These calculated values have been blurred a little, so none is exact

compound & symmetry & case & method & remark & result \\
\hline
Al2O3 & R-3c & Be_Al with a neighbouring V_Al [-4], corundum & approximate r2SCAN & The guest and the vacancy have formal charges of one sign, so they may repel, and be kept together only by the definition & activation energy for migration (within the (0 0 1) plane) 1.78 eV \\
HfO2 & - & interstitial B with charge +3, monoclinic & approximate r2SCAN & - & hopping barrier for long-range diffusion (along [0 0 1]) 0.1 eV \\
BN & - & Sn in interstitial configuration [0], hexagonal, unpaired electrons: 2 & approximate r2SCAN & - & long-range migration barrier (within the (0 0 1) plane) 0.2 eV \\